* orthorhombic Bi2CoO8Sb [Cmmm, orthorhombic]: ML-r2SCAN+U elastic modulus c12 22 GPa